Machine-learning estimates, not calculations

Within ML-estimated r2SCAN+rVV10, the monoclinic MoO2(010)/trigonal Ti2O(10-10) interface is found to have an ideal work of separation (W_sep) of 4.65 J/m².

the rhombohedral Bi4Se3(0001)/cubic C(111) interface was studied in ML-estimated r2SCAN+rVV10 (remark: this method failed a lab check: work of separation), where its ideal work of separation (W_sep) equals 1.75 J/m².

P42/mnm MnF2(100) on Cmcm Sr2Ta2O7(010) was studied in ML-estimated r2SCAN+rVV10, where its ideal work of separation (W_sep) equals 0.53 J/m².

Within ML-estimated r2SCAN+rVV10, the monoclinic TaS3(10-2)/cubic TiC(100) interface is found to have an ideal work of separation (W_sep) of 0.51 J/m².

Within ML-estimated r2SCAN+rVV10, the rhombohedral B13C2(01-12)/cubic Al(100) interface is found to have an ideal work of separation (W_sep) of 2.95 J/m².

a film of Pt3Sn(111) on TiAl-terminated Ti3AlC(001) (antiperovskite structure) was studied in ML-estimated r2SCAN+rVV10 (remark: this method has passed no lab check, and failed one on pairs that react), where its separation work equals 3.94 J/m².

Within ML-estimated r2SCAN+rVV10, the tetragonal MoSi2(110)/cubic GaP(111)B interface (remark: this method failed a lab check: work of separation) is found to have an ideal work of separation (W_sep) of 1.81 J/m².

Fm-3m Rh(111) on I4/mmm Pt2Si(112) was studied in ML-estimated r2SCAN+rVV10, where its ideal work of separation (W_sep) equals 3.78 J/m².

Within ML-estimated r2SCAN+rVV10, Fm-3m Cs2PtCl6(111) on R-3m Sb2Te3(0001) is found to have an ideal work of separation (W_sep) of 0.23 J/m².

Within ML-estimated r2SCAN+rVV10, P21212 Pd7Se4(010) on Fm-3m Pd(100) is found to have an ideal work of separation (W_sep) of 2.6 J/m².

a film of RuAl(110) on B-terminated ScB2(11−21) (aluminium diboride structure) was studied in ML-estimated r2SCAN+rVV10 (remark: this method has passed no lab check, and failed one on pairs that react), where its separation work equals 4.19 J/m².

Within ML-estimated r2SCAN+rVV10, the cubic TiIr3(100)/cubic Si(100) interface (remark: this method failed a lab check: work of separation) is found to have an ideal work of separation (W_sep) of 5.86 J/m².

the cubic ZrMo2(110)/tetragonal MoSi2(101) interface was studied in ML-estimated r2SCAN+rVV10, where its ideal work of separation (W_sep) equals 4.53 J/m².

Within ML-estimated r2SCAN+rVV10, a film of CuZn(110) on BeO(11−20) (wurtzite structure) (remark: this method failed a lab check: a work of adhesion's change between two substrates) is found to have a separation work of 0.53 J/m².

the hexagonal Pt2Si3(0001)/cubic Pd3Sn(100) interface was studied in ML-estimated r2SCAN+rVV10, where its ideal work of separation (W_sep) equals 3.56 J/m².

Pm-3m TbZn(110) on I4/mcm Fe2B(001) was studied in ML-estimated r2SCAN+rVV10, where its ideal work of separation (W_sep) equals 3.59 J/m².